Approximate values: calculated results with some random noise added.

What does approximate PBE0 give for the (−1/−2) thermodynamic transition level above the valence band edge of a pair made of Sn on the Si site and an O self-interstitial in alpha-quartz silicon(IV) oxide (P3221, trigonal) (remark: the host may rearrange around Sn_Si–O_i(-1))? 4.94 eV.
Question: For cubic SrZrO3 (110) on tetragonal CdSiAs2 (101), what is the valence band offset Ev(film) − Ev(substrate) in approximate r2SCAN+rVV10 with HSE06 band edges? Answer: -2.48 eV.
The table lists the approximate r²SCAN barrier to migration along the (0 0 1) plane for diffusion of Y-site Fe via Y vacancies in rhombohedral yttrium oxide fluoride (R-3m, rhombohedral, q=-3, unpaired electrons: 5) as 2.9 eV.
The approximate r2SCAN+rVV10 with HSE06 band edges functional places the conduction band offset Ec(film) − Ec(substrate) for monoclinic ZrS3 (001) on half-Heusler HoNiSb (110) (remark: 4f levels left out) at about 0.1 eV.
For Mg on Zn's site next to S on O's site in wurtzite ZnO (P63mc), approximate PBE0 gives the metastable (+1/0) thermodynamic transition level above the valence band edge as -0.4 eV.
Q: What is the approximate HSE E(impurity in Ge) − E(impurity in Si) for Cl as an interstitial at the interface of Ge on Si(110) (1.59×10¹⁴ per cm²) (remark: another sort of site lies lower)? A: about -0.10 eV.
Entry for a Σ3(112) grain boundary in Mo with O in hole 1: approximate r²SCAN segregation energy normalized by the number of defects = -1.9 eV.
[approximate r²SCAN] The segregation energy normalized by the number of defects for the O-doped Mo Σ3(112) GB (substitution at the open site) is -1.62 eV.
Question: For a pair made of B on the Si site and Ti on the Hf site in tetragonal hafnium(IV) silicate (I41/amd, tetragonal) (remark: the host may rearrange around B_Si–Ti_Hf(+1); the host may rearrange around B_Si–Ti_Hf(+2)), what is the (+2/+1) thermodynamic transition level below the conduction band edge in approximate HSE? Answer: 7.37 eV.
Approximate HSE predicts the segregation energy from bulk Si0.5Ge0.5 for interfacial Li_i in Si0.5Ge0.5/Ge(001) (1.55 × 10¹⁴ atoms per square centimeter) (remark: the alloy is an ordered stand-in) to be about 0.09 eV.
The approximate HSE value of the metastable (−1/−2) thermodynamic transition level below the conduction band edge for a pair made of F on the O site and an interstitial H atom in monoclinic hafnium zirconate (Pc, monoclinic, atomically ordered alloy) is 0.63 eV.
With the approximate r2SCAN+rVV10 with HSE06 band edges functional, the p-type Schottky barrier for the cubic V3Sn (111)/hexagonal Ba4Ta2O9 (0001) interface (remark: this method failed a lab check: a barrier's change between two metals on one substrate) works out to 4.75 eV.
Result for a pair made of Sr on the Hf site and an O monovacancy in monoclinic hafnium(IV) oxide, approximate r²SCAN level, lowest energy found at a separation of 3.92 Å relative to the nearest-neighbor pair (charge state 0): about 1.4 eV.
